# Estimates from a network trained on simulations for materials that may not exist (not first-principles results)

Ba6Au3Bi (space group P21/m), neutral Bi vacancy, Bi-rich / ML-DFT-r2SCAN / E_f 2.7 eV
melt-quenched amorphous silicon yttrium titanium oxide (Si0.71Y0.25Ti0.04O1.875) / ML-DFT-r2SCAN (remark: a learned potential made the glass) / estimated Eg including tail states 3.8 eV
KSrB5O9(121) slab (space group Ima2, No. 46) / ML-DFT-r2SCAN / E_surf 0.8 J/m²
melt-quenched amorphous NbSb / ML-DFT-r2SCAN (remark: a learned potential made the glass) / total dielectric constant (electronic + ionic) 21